Predictions of a model fitted to DFT (not calculations).

## HfTiO4 (I4_1/a), Al substituting for Ti (Al_Ti)
ML-r²SCAN with HSE06 band edges results
remark: further charges may be stable
transition level above valence band (0/-1): 0.90 eV

## La2PtO5 (P4_2/m), Pt self-interstitial (Pt_i)
ML-HSE06 hybrid DFT results
remark: further charges may be stable
transition level above valence band (0/-1): 2.06 eV

## corundum-type Mg4Nb2O9, Cl substituting for O (Cl_O)
ML-HSE06 hybrid DFT results
remark: further charges may be stable
transition level above valence band (0/-1): 4.56 eV

## CdV2Se6 (C2/m), V vacancy
ML-r²SCAN with HSE06 band edges results
remark: further charges may be stable
transition level above valence band (0/-1): 0.26 eV

## CaMg3N2F2 (Fd-3m), antisite N on the F sublattice (N_F)
ML-HSE06 hybrid DFT results
remark: further charges may be stable
transition level above valence band (0/-1): 0.86 eV

## Ta2O5 (C2/c), W substituting for Ta (W_Ta)
ML-HSE06 hybrid DFT results
remark: further charges may be stable
transition level above valence band (0/-1): 4.05 eV

## YIn7N8 (P2/c), C substituting for N (C_N)
ML-r²SCAN with HSE06 band edges results
remark: further charges may be stable
transition level above valence band (0/-1): 0.72 eV

## Lu2ThO5 (Cmcm), O vacancy (V_O)
ML-HSE06 hybrid DFT results
remark: further charges may be stable
transition level above valence band (0/-1): 5.35 eV

## Ba2Ca(BO3)2 (C2/m), N on O's site
ML-HSE06 hybrid DFT results
remark: further charges may be stable
transition level above valence band (0/-1): 2.78 eV

## SbAs3Se6 (P2_1/m), Sn substituting for As (Sn_As)
ML-r²SCAN+rVV10 with HSE06 band edges results
remark: further charges may be stable
transition level above valence band (0/-1): 0.16 eV

## Rb2Hf3Mn2Tc4O17 (Cm), Mn vacancy (V_Mn)
ML-HSE06 hybrid DFT results
remark: further charges may be stable
transition level above valence band (0/-1): 0.73 eV

## SiO2 (P3_221), B substituting for Si (B_Si)
ML-HSE06 hybrid DFT results
remark: further charges may be stable
transition level above valence band (0/-1): 1.79 eV

## Be2Sn2As3P (C2), Al substituting for Sn (Al_Sn)
ML-r²SCAN with HSE06 band edges results
remark: further charges may be stable
transition level above valence band (0/-1): 0.01 eV

## SrCuSb (P63/mmc), O on Sb's site
ML-r²SCAN with HSE06 band edges results
remark: further charges may be stable
transition level above valence band (0/-1): 0.08 eV

## MgZnSi2P4 (I-4), Li on Mg's site
ML-r²SCAN with HSE06 band edges results
remark: further charges may be stable
transition level above valence band (0/-1): 0.19 eV

## MgCd3Te4 (P-43m), Ir substituting for Mg (Ir_Mg)
ML-HSE06 hybrid DFT results
remark: further charges may be stable
transition level above valence band (0/-1): 1.49 eV

## NaInS2 (I-42d), N on S's site
ML-r²SCAN with HSE06 band edges results
remark: further charges may be stable
transition level above valence band (0/-1): 1.50 eV

## AcCl3 (P6_3/m), Th substituting for Ac (Th_Ac)
ML-HSE06 hybrid DFT results
remark: further charges may be stable
transition level above valence band (0/-1): 6.20 eV

## Mg2HgTe3 (Cc), Li substituting for Hg (Li_Hg)
ML-r²SCAN+rVV10 with HSE06 band edges results
remark: further charges may be stable
transition level above valence band (0/-1): 0.23 eV

## Zn4Te3Se (P-43m), Li substituting for Zn (Li_Zn)
ML-HSE06 hybrid DFT results
remark: further charges may be stable
transition level above valence band (0/-1): 0.06 eV

## NH4CsF2 (Pnma), S substituting for F (S_F)
ML-DD-RSH-CAM results
remark: further charges may be stable
transition level above valence band (0/-1): 6.82 eV

## NpB2O6 (C2), Np vacancy
ML-HSE06 hybrid DFT results
remark: further charges may be stable
transition level above valence band (0/-1): 1.68 eV

## CaGe (P21/c), Ca vacancy
ML-r²SCAN with HSE06 band edges results
remark: further charges may be stable
transition level above valence band (0/-1): 0.07 eV

## Sr2BiScO6 (P2_1/c), N substituting for O (N_O)
ML-DD-RSH-CAM results
remark: further charges may be stable
transition level above valence band (0/-1): 3.28 eV

## C6H4N4O3Zn (P21/c), Sb on O's site
ML-DD-RSH-CAM results
remark: further charges may be stable
transition level above valence band (0/-1): 3.51 eV

## Ba2Al2Se5 (P2_1/c), Al vacancy (V_Al)
ML-r²SCAN+rVV10 with HSE06 band edges results
remark: further charges may be stable
transition level above valence band (0/-1): 1.02 eV

## SnTe2 (Ibam), Mn on Sn's site
ML-HSE06 hybrid DFT results
remark: further charges may be stable
transition level above valence band (0/-1): 0.16 eV

## BaB2Se4 (Cc), N substituting for Se (N_Se)
ML-r²SCAN+rVV10 with HSE06 band edges results
remark: further charges may be stable
transition level above valence band (0/-1): 0.85 eV

## K2TiSe3 (Pnn2), antisite K on the Se sublattice (K_Se)
ML-r²SCAN with HSE06 band edges results
remark: further charges may be stable
transition level above valence band (0/-1): 1.89 eV

## AgZn2InTe4 (I-42m), Mg substituting for In (Mg_In)
ML-HSE06 hybrid DFT results
remark: further charges may be stable
transition level above valence band (0/-1): 0.04 eV

## AgGaGeS4 (I-4), N substituting for S (N_S)
ML-HSE06 hybrid DFT results
remark: further charges may be stable
transition level above valence band (0/-1): 0.98 eV

## LuTaO4 (P2/c), N substituting for O (N_O)
ML-r²SCAN with HSE06 band edges results
remark: further charges may be stable
transition level above valence band (0/-1): 1.91 eV